Estimated by a model fitted to DFT

compound, method, remark, separation work [J m⁻²]
trigonal BeF₂(011̄1)/cubic RbCaF₃(100) junction, ML-estimated r2SCAN+rVV10, -, 1.3
P4/mmm MnAl(001) on Fm-3m LaS(100), ML-estimated r2SCAN+rVV10, -, 1.8
anti-ThCr2Si2-type Gd₂BiO₂(103)/cubic NbC(100) junction, ML-estimated r2SCAN+rVV10, -, 1.5
monoclinic Ni₃Sn₄(001)/hexagonal CuScO₂(101̄0) junction, ML-estimated r2SCAN+rVV10, this method failed a lab check: work of separation, 0.9
D03 Fe₃Si(110)/orthorhombic Au₂O₃(110) junction, ML-estimated r2SCAN+rVV10, this method failed a lab check: work of separation, 4.9
rhombohedral RbPrSe₂(0001)/rhombohedral Ga₂O₃(0001) junction, ML-estimated r2SCAN+rVV10, -, 0.7
cubic LaRu₂(110)/pyrochlore La₂Zr₂O₇(110) junction, ML-estimated r2SCAN+rVV10, this method failed a lab check: work of separation, 1.3
tetragonal Ni₂B(110)/cubic ZrO₂(111) junction, ML-estimated r2SCAN+rVV10, this method failed a lab check: work of separation, 1.7